Estimates, from a fitted model

ML-estimated forbidden gap [eV]
Li0.95Rb0.05SiAl6 = 1.11
KEuSiO4 = 3.36
Rb2CeP2 = 1.13
LiIn2Cu0.95Tl0.05Se4 = 1.44
ScCeS3 (Pnma) = 1.37
K8SiGe2O10 = 4.71
Ga2O2.91S0.09 (R-3c) = 4.90
V2Zn2Se2O11 = 2.77
Cs2CdSe1.94S0.06 = 3.04
Gd4InBiS9 = 1.90
SrMgSn0.96Ba0.04Se4 = 2.01
Fe2.76Ga0.24O4 = 1.85
AlTlO3 = 2.81
LiMn4As3O12 (Pnnm) = 3.73
Gd0.95Er0.05Cd4B3O10 (Cm) = 3.82
Ga0.917In0.083As0.05Sb0.95 = 0.63
Ag2Al2TeSe3 = 2.42
Al0.85Ga0.15As0.51Sb0.49 = 1.54
Zn2AlSb3 = 0.74
RbPN2 = 5.26
Ga8CoSnSe15 = 1.83
IrSe0.1S1.9 = 0.87
Ag3MoClO4 = 2.90
ScCu0.9Tl0.1S2 = 1.64
GaN0.87As0.13 = 2.29
Eu2NiGe2S6O = 1.86
Ba0.9CuB0.1SF = 3.09
Cu0.01Bi2Te1.5Se1.5 = 0.26
Ca0.92Sr0.08I2 = 5.82
B3Sr10Br3O13 = 5.27
Sb4Se3O4 (Amm2) = 1.41
BaLa2Ti2.97Zr0.03O10 = 3.37